| Compound | Symmetry | Method | Remark | Predicted energy band gap [eV] |
|---|---|---|---|---|
| MnBi3O8 | P3221, no. 154 | ML-DD-r2SCANH with spin-orbit coupling | - | 1.52 |
| AgZn16Hf15O48 | P1, no. 1 | ML-HSE06 | - | 1.71 |
| Li2V2Te3Se3 | Pnma, no. 62 | an ML model of an optimally tuned hybrid with spin-orbit coupling | - | 0.89 |
| Sc2CrZrS6 | P-3, no. 147 | ML-HSE06 | - | 0.41 |
| TcTe7S4O28 | P1, no. 1 | ML-HSE06 | - | 3.23 |
| C4H6FO6Tb | C2/m | ML-HSE06 | 4f levels left out | 6.55 |
| Fr2Na3La2PuP2S12 | C2/m, no. 12 | ML-DD-r2SCANH with spin-orbit coupling | - | 3.32 |
| K6SeS5 | P31m | ML-HSE06 | - | 2.46 |